Values estimated by a neural network for materials that may not exist

1. FeSi$_3$ [Cmce, no. 64]: ML-DFT-r2SCAN mean linear thermal expansion at 300 K 8 ppm/K
2. MnRh$_6$Fe$_5$ [Cmmm, no. 65]: ML-r²SCAN, quasi-harmonic to first order mean linear thermal expansion at 300 K by r2SCAN 9 10⁻⁶/K
3. GdZnGaGe$_2$ [P3m1, no. 156]: ML-r²SCAN, quasi-harmonic to first order mean linear thermal expansion at 300 K by r2SCAN 13 10⁻⁶/K
4. MgIr$_3$B$_2$ [P6$_4$22, no. 181]: ML-DFT-r2SCAN mean linear thermal expansion at 300 K 7 ppm/K
5. Ba24Zr3RuO31Se [P4mm]: ML-r²SCAN, quasi-harmonic to first order mean linear thermal expansion at 300 K by r2SCAN 12 10⁻⁶/K
6. Ho$_{19}$Si$_6$Sn$_6$B$_2$ [Fddd, no. 70]: ML-r²SCAN, quasi-harmonic to first order mean linear thermal expansion at 300 K by r2SCAN 10 10⁻⁶/K
7. La$_3$NiB$_6$Rh$_2$ [P4/mmm, no. 123]: ML-r²SCAN, quasi-harmonic to first order mean linear thermal expansion at 300 K by r2SCAN 8 10⁻⁶/K
8. Cs$_3$Au$_7$ [Cmmm, no. 65]: ML-DFT-r2SCAN mean linear thermal expansion at 300 K 21 ppm/K
9. InPS$_4$ [I-4, no. 82]: ML-r²SCAN+rVV10 mean linear thermal expansion at 300 K 10 ppm/K
10. Hf$_3$Zr$_3$Nb$_2$As$_4$C$_4$ [P3m1, no. 156]: ML-DFT-r2SCAN mean linear thermal expansion at 300 K 7 ppm/K
11. AgBiSeS [Cc, no. 9]: ML-r²SCAN+rVV10, quasi-harmonic to first order mean linear thermal expansion at 300 K by r2SCAN 12 10⁻⁶/K
12. Sr$_4$Dy$_2$NiAl$_2$O$_{11}$ [C2/m, no. 12]: ML-r²SCAN, quasi-harmonic to first order mean linear thermal expansion at 300 K by r2SCAN 11 10⁻⁶/K